Machine-learning estimates, not calculations

Compound	Functional	Remark	W_sep [J m⁻²]
F-43m AlSb(110) on Pa-3 PtAs2(100)	ML-estimated r2SCAN+rVV10	-	1.19
hexagonal Tl(101̄0)/cubic Nb(110)	ML-estimated r2SCAN+rVV10	-	2.08
Fm-3m CoSi2(111) on I4/mmm TaNi2(001)	ML-estimated r2SCAN+rVV10	-	4.64
P63/mmc Sr(10-10) on Fm-3m LaP(100)	ML-estimated r2SCAN+rVV10	this method failed a lab check: work of separation	0.94
orthorhombic PtSi(100)/tetragonal CuAu(110)	ML-estimated r2SCAN+rVV10	-	2.73
tetragonal CuAl₂(101)/cubic LiBr(100)	ML-estimated r2SCAN+rVV10	this method failed a lab check: work of separation	0.26
P6/mmm ThIr5(0001) on Pm-3m NbIr3(111)	ML-estimated r2SCAN+rVV10	-	5.77
I-42d MgGeP2(001) on F-43m AlP(100)	ML-estimated r2SCAN+rVV10	-	2.79
tetragonal SrNb₄O₆(001)/cubic TaN(100)	ML-estimated r2SCAN+rVV10	-	1.29
monoclinic Nb₂O₅(100)/hexagonal Na₃Sb(101̄0)	ML-estimated r2SCAN+rVV10	-	0.86
hexagonal Ni₃N(0001)/hexagonal BeO(101̄0)	ML-estimated r2SCAN+rVV10	this method failed a lab check: work of separation	1.68
Be(0001)/ScB₂(101̄1) (aluminium diboride type) stack	ML-estimated r2SCAN+rVV10	this method has passed no lab check, and failed one on pairs that react	2.62
P6/mmm LaZn5(11-21) on Pm-3m ZrRu(110)	ML-estimated r2SCAN+rVV10	-	2.98
cubic AgI(111)A/orthorhombic InS(010)	ML-estimated r2SCAN+rVV10	-	0.36
hexagonal AuSn(101̄1)/cubic V₃Si(100)	ML-estimated r2SCAN+rVV10	-	2.91
tetragonal Pa(101)/orthorhombic Ca₂Si(011)	ML-estimated r2SCAN+rVV10	this method failed a lab check: work of separation	1.72
hexagonal Nb₃Se₄(101̄0)/cubic Cu(100)	ML-estimated r2SCAN+rVV10	-	1.61
P63/mmc Cd(10-10) on F-43m CdTe(110)	ML-estimated r2SCAN+rVV10	this method failed a lab check: work of separation	0.52
hexagonal ScB₂(112̄0)/tetragonal Ag₂ZnSnS₄(001)	ML-estimated r2SCAN+rVV10	this method failed a lab check: work of separation	1.72
cubic Pd(111)/cubic LaH₂(111)	ML-estimated r2SCAN+rVV10	-	3.56
tetragonal MoB(001)/tetragonal Cr₅B₃(112)	ML-estimated r2SCAN+rVV10	-	5.25
P6/mmm LaZn5(11-21) on Fm-3m TmN(100)	ML-estimated r2SCAN+rVV10	this method failed a lab check: work of separation	1.63
F-43m AgI(110) on I4/mmm Na3PaF8(110)	ML-estimated r2SCAN+rVV10	-	0.16
I4/m Nb5Se4(110) on Pbcn W2C(111)	ML-estimated r2SCAN+rVV10	-	2.6
cubic ScNi₂(100)/tetragonal CaZnF₄(001)	ML-estimated r2SCAN+rVV10	this method failed a lab check: work of separation	1.82
tetragonal RuIn₃(101)/tetragonal AlInP₂(100) [zincblende (110)]	ML-estimated r2SCAN+rVV10	-	1.56
tetragonal TaO₂(100)/orthorhombic Zr₃AlN(001)	ML-estimated r2SCAN+rVV10	-	1.94
tetragonal MoSi₂(101)/tetragonal NbPd₃(101)	ML-estimated r2SCAN+rVV10	-	4.36
P63/mmc ScTe(10-10) on C2/m Ni3Sn4(20-1)	ML-estimated r2SCAN+rVV10	-	1.16
cubic Co₂FeAl(100)/cubic Ba₂MgWO₆(100)	ML-estimated r2SCAN+rVV10	this method failed a lab check: work of separation	3.26
tetragonal NbP(001)/tetragonal PdHg(101)	ML-estimated r2SCAN+rVV10	-	3.29
I41/amd TiO2(112) on I41/a BaWO4(001)	ML-estimated r2SCAN+rVV10	-	1.07